Estimated by a model fitted to DFT

ML-estimated DFT-HSE06 predicts that a vanadium interstitial adjacent to the oxygen vacancy in α-beryllium monoxide has a binding energy (positive if they attract) (v_O(-1) + vanadium_i(-1) → v_O–vanadium_i(-2)) of 4.61 eV.

ML-estimated HSE06 predicts that the Sn_C-Si_i pair in 4H-SiC has a binding energy of the complex formed via Sn_C(+1) + Si_i(+2) → Sn_C–Si_i(+3) of 0.17 eV.

surrogate HSE06 predicts that Cl at a C site beside an As_C substitution in cubic diamond (C) has a binding energy (positive if they attract) (As_C(+1) + Cl_C(0) → As_C–Cl_C(+1)) of 1.01 eV.

ML-HSE06 predicts that interstitial C paired with Cl on the Se sublattice at nearest-neighbour distance in 2H-WSe2 in P63/mmc has a binding energy (positive if they attract) (Cl_Se(+1) + C_i(+2) → Cl_Se–C_i(+3)) of -0.59 eV.

estimated HSE06 gives As substituting for Te paired with a Cu atom occupying a Cd site in zinc-blende CdTe a binding energy at E_F = the conduction band's bottom of -0.39 eV.

surrogate HSE06 predicts that the Al_In-Mn_In complex in zinc-blende InP has a binding energy of the neutral pair of 0.02 eV.

ML-predicted HSE06 predicts that substitutional Zn on the Zr site with Sc occupying one Hf site as its nearest neighbour in HfZrO4 in Pc (an ordered alloy) has a binding energy (positive if they attract) (Sc_Hf(-1) + Zn_Zr(0) → Sc_Hf–Zn_Zr(-1)) of 0.52 eV.

ML-predicted HSE06 predicts that B on Ga's site next to Mo on Ga's site in wurtzite GaN in P63mc has a fixed-charge binding energy for B_Ga(0) + Mo_Ga(+1) → B_Ga–Mo_Ga(+1) of 0.26 eV.

ML-HSE06 gives the S_O-Mn_i complex in rock-salt MgO (remark: shallow levels aren't counted) a +4/+3 level relative to the VBM of 0.89 eV.

surrogate HSE06 predicts that an Y atom occupying a Si site beside B on the Si site in zircon (ZrSiO4) has a reaction energy gain for B_Si(+1) + Y_Si(+1) → B_Si–Y_Si(+2) of 1.32 eV.

estimated HSE06 gives a complex of substitutional Ca on the Hf sublattice and a Na atom occupying a Hf site in monoclinic HfO2 in P21/c (remark: shallow levels aren't counted) a transition level above valence band (0/-1) of 0.88 eV.

estimated HSE06 predicts that interstitial F next to interstitial Fe in cubic Y2O3 has a binding energy (positive if they attract) (Fermi level at the conduction band's bottom) of 0.1 eV.

estimated HSE06 predicts that Si on O's site next to Sr on In's site in bixbyite In2O3 (remark: shallow levels aren't counted) has a ε(+3/+1) referenced to the valence band edge of 2.26 eV.

surrogate HSE06 gives a vacancy of Ga next to interstitial Ni in zinc-blende GaAs (remark: shallow levels aren't counted) a ε(+1/0) − E_V of 0.02 eV.

surrogate HSE06 predicts that one Te atom in place of a host Ge atom directly beside interstitial Li in diamond-cubic Ge in Fd-3m has a binding energy (Fermi level at mid-gap) of -0.56 eV.

ML-predicted HSE06 gives a nearest-neighbor pair of P substituting for Si and La replacing a Ge atom in zinc-blende SiGe (an ordered alloy) a binding energy for La_Ge(-1) + P_Si(+1) → La_Ge–P_Si(0) of 0.96 eV.

surrogate HSE06 gives substitutional Ga on the Si sublattice next to Re in place of one Si atom in low quartz (SiO2) (remark: shallow levels aren't counted) an energy of the +1/0 transition above the valence band top of 2.62 eV.

ML-HSE06 predicts that Ag at a site normally held by Si paired with one Ga atom in place of a host Si atom at nearest-neighbour distance in diamond cubic Si (remark: shallow levels aren't counted) has a transition level above valence band (0/-1) of 0.66 eV.

ML-estimated HSE06 predicts that substitutional Al on the Ga site immediately neighbouring Fe on the Ga sublattice in β-Ga2O3 (remark: shallow levels aren't counted) has a ε(0/-1) − E_V of 3.78 eV.

ML-estimated HSE06 gives a complex of Y substituting for Ge and Zn substituting for Ge at nearest-neighbour separation in alpha-quartz GeO2 a binding energy associated with Y_Ge(-1) + Zn_Ge(-1) → Y_Ge–Zn_Ge(-2) of 0.24 eV.

ML-estimated HSE06 predicts that a single Ge atom replacing Si paired with Sb on the Si sublattice at nearest-neighbour distance in β-Si3N4 has a pair binding energy at total charge -1 of 0.09 eV.

ML-predicted HSE06 gives Cd_i [+2] in hexagonal La2O3 a migration barrier of 0.49 eV.

ML-predicted HSE06 predicts that the Ge_Al-Si_La complex in rhombohedral LaAlO3 (remark: shallow levels aren't counted) has a -1/-2 thermodynamic level (from VBM) of 5.1 eV.

ML-estimated r2SCAN gives F on Se moving with a neighbouring V_Se in the +3 charge state in ZnSe (zinc-blende) a kinetic barrier to long-range diffusion of 1.46 eV.

ML-HSE06 predicts that Sc occupying one Ga site and Sn at a site normally held by Ga side by side in crystalline InGaZnO4, with Ga and Zn ordered in rows has a pair binding energy at total charge +1 of 0.04 eV.

surrogate HSE06 gives interstitial sulfur diffusion in CaF2 in Fm-3m (fluorite-type, charge +2) a rate-limiting migration barrier of 1.41 eV.

ML-estimated HSE06 predicts that Ga on S's site next to a vacancy of Mo in molybdenite (MoS2) in P63/mmc (remark: shallow levels aren't counted) has a +1/0 thermodynamic level (from VBM) of 0.14 eV.

ML-predicted r2SCAN gives diffusion of interstitial vanadium in cubic Y3Al5O12 (yttrium aluminum garnet) in Ia-3d, #230 (garnet, +5 charge state) a migration barrier of 1.38 eV.

ML-estimated HSE06 gives one O atom in place of a host N atom paired with interstitial Cr at nearest-neighbour distance in hexagonal BN a binding energy (positive if they attract) (between neutral defects) of 1.91 eV.

estimated hybrid DFT (HSE06) gives interstitial Co next to interstitial vanadium (V, which isn't a vacancy) in wurtzite ZnO in P63mc (remark: shallow levels aren't counted) an E(4+/3+) - E_VBM of 0.8 eV.

surrogate HSE06 predicts that a nearest-neighbor pair of a Zr_Ga substitution and Mg substituting for Ga in zinc-blende GaP has a binding energy for all-neutral constituents of 2.25 eV.

ML-predicted HSE06 predicts that As on the O site next to substitutional S on the O sublattice in rutile SnO2 has a binding energy evaluated at the conduction band's bottom of 0.41 eV.